## triclinic SrSc2(As2O7)2 (P-1, no. 2)
ML-r2SCAN+U results
widest phonon gap: 171 cm-1

## triclinic C21H34O4SSi (P1, no. 1)
ML-DFT-r2SCAN results
widest phonon gap: 1208 cm-1